Learned estimates of DFT results:

With ML-r²SCAN+U+rVV10 on a learned potential's paths, we obtain for Cl vacancy hopping in magnesium chloride (MgCl₂) in R3̄m (ion charge: -1, path: the easiest) a barrier height for migration of 0.68 eV. Calculations on Te vacancy hopping in La2 P1 Te1 in R3m (path: the easiest) with ML-r²SCAN+rVV10 on a learned potential's paths yield a barrier height for migration of 1.98 eV.